Estimates, from a fitted model

ML-estimated band gap [electron volts]
Sb₁₃Cl₃O₁₇, 3.04
Ca3Ga2N4, 2.90
YBi₁.₇₅Sb₀.₂₅ClO₄, 2.33
Ba6Al4B14S0.03O32.97, 4.38
Cs₂RbTbCl₆, 6.60
CsBr3, 2.53
Ga₅C₃N, 1.57
Sm₀.₂Er₀.₈PO₄, 8.02